{"compound": "WVNiCo", "space_group": "Pmmm, #47", "method": "ML-r2SCAN", "interband contribution to ε_2 at 1.25 eV": 44}
{"compound": "SrAu3Zn4", "space_group": "P4/mmm", "method": "ML-r2SCAN", "interband contribution to ε_2 at 1.25 eV": 30}
{"compound": "Rh5AuAl4", "space_group": "P4/mmm, #123", "method": "ML-r2SCAN", "interband contribution to ε_2 at 1.25 eV": 27}
{"compound": "Pt2AlO6", "space_group": "F-43m", "method": "ML-r2SCAN", "interband contribution to ε_2 at 1.25 eV": 1.2}